Estimated by a model fitted to DFT

delafossite PtCoO$_{2}$ (0001) on a cubic TiRu (111) substrate | surrogate r2SCAN+rVV10 | work of separation: 6.2 J/m^2